Calculated results with some random noise added

According to approximate HSE06, a C atom occupying an O site next to Si replacing an Al atom in sapphire (Al2O3) has a binding energy associated with C_O(-2) + Si_Al(-1) → C_O–Si_Al(-3) of 1.07 eV.

According to approximate HSE06, the Sb-on-Si substitution adjacent to one C atom in place of a host Si atom in Si-I has a E_B (neutral) of -0.02 eV.

At the approximate HSE06 level, In at a Hf site paired with a Li_i interstitial in monoclinic HfO2 shows a binding energy of the pair in charge state 0 of 0.45 eV.

At the approximate HSE06 level, an Al_In substitution next to substitutional Mo on the In sublattice in bixbyite In2O3 shows a reaction energy gain for Al_In(0) + Mo_In(+2) → Al_In–Mo_In(+2) of 0.28 eV.

At the approximate HSE06 level, the H interstitial next to an interstitial N atom in wurtzite GaN (space group P63mc) shows a binding energy at E_F = mid-gap of 1.32 eV.

At the approximate HSE06 level, a complex of substitutional chlorine on the oxygen sublattice and a La_Zr substitution in monoclinic ZrO2 shows a binding energy (positive if they attract) (Cl_O(+1) + La_Zr(-1) → Cl_O–La_Zr(0)) of 0.7 eV.

According to approximate HSE06, Ti on Ga's site next to Zr on Ga's site in β-Ga2O3 has a binding energy (positive if they attract) (Ti_Ga(+1) + Zr_Ga(+1) → Ti_Ga–Zr_Ga(+2)) of -0.52 eV.